This document contains no calculations or measurements, only machine-learned estimates of what each named method would give. Some random noise has been added.

The estimated HSE06 data give the pair binding energy (energy of the isolated neutral defects minus that of the neutral pair) for an interstitial Ag atom and the N-on-O substitution side by side in hexagonal La2O3 as 3.5 eV.
The estimated r2SCAN functional places the segregation energy (best interface site versus semiconductor bulk, negative values favour pile-up) for an interstitial vanadium atom at the buried interface of Cd-covered Si(001) (remark: an idealized interface) at -0.8 eV.
Estimated HSE06 puts the defect-pair binding energy (all species neutral, positive for attraction) for the Re-on-Si substitution directly beside Cr at a site normally held by Si in SiGe at 0.2 eV.
The predicted segregation energy (final minus initial energy as the dopant leaves the semiconductor interior for the best interface site) for one S atom in an interstitial position at the plane of contact between Fe3Si and Si(111) (remark: an idealized interface), using estimated r2SCAN, is -1.83 eV.
Within the estimated HSE06 approximation, the pair dissociation energy (energy needed to split the neutral pair into isolated neutral defects) for Pt at an interstitial site with a vacancy left by a missing O atom as its nearest neighbour in crystalline InGaZnO4, with Ga and Zn ordered in rows takes the value 2.6 eV.
Result for the first-neighbour pair formed by Zn on a host lattice site and the Zr_i defect in germanium (remark: all defects neutral), estimated HSE06 level, pair binding energy: about 2.0 eV.
In the estimated HSE06 description of the Cl_i defect adjacent to an interstitial Al atom in Ge (Fd-3m), the defect-pair binding energy (all species neutral, positive for attraction) is 0.29 eV.
The binding energy (neutral pair relative to its separate neutral parts, positive if bound) obtained with estimated HSE06 for the first-neighbour pair formed by the Ni_i defect and Hf at a site normally held by Zn in zinc-blende ZnS is about 1.74 eV.
The table lists the estimated HSE06 binding energy (separated minus paired, all defects neutral) for the first-neighbour pair formed by F at an interstitial site and Br on the O sublattice in SnO2 as 2.14 eV.
[estimated r2SCAN] The dopant segregation energy (positive if the dopant prefers the semiconductor interior to every interface site) for an interface between amorphous La2O3 and Si(001) containing Na at an interstitial site (remark: an idealized interface; a learned potential made the glass) is about -2.7 eV.
Estimated binding energy (energy released when two neutral defects form a neutral pair) for the Co-on-Ca substitution and W substituting for Ca side by side in CaF2 (estimated HSE06): 0.9 eV.
For Ru on the Sn sublattice next to an extra H atom between lattice sites in SnO, the defect binding energy (pair and separate parts all uncharged, positive means bound) expected from estimated HSE06 is about 1.4 eV.
Within estimated r2SCAN+rVV10, the relaxed work of adhesion for LaB6(111) (calcium hexaboride structure) covered first with H impurities at 6.7e14 cm⁻² and then with Bi(0001) (remark: this method has passed no lab check, and failed one on pairs that react) comes to about 0.3 J/m².
If you need the work of separation after relaxation for the Mg(0001)/B-ended MgB2(0001) (aluminium diboride structure) stack with F at a dose of 1.1e15 cm^-2 between the layers (remark: this method has passed no lab check, and failed one on pairs that react), estimated r2SCAN+rVV10 gives about 3.9 J/m2.
The pair binding energy obtained with estimated HSE06 for the nearest-neighbour configuration of Br on the N sublattice and one Zn atom in place of a host Al atom in wurtzite AlN (remark: all defects neutral) is 5.7 eV.
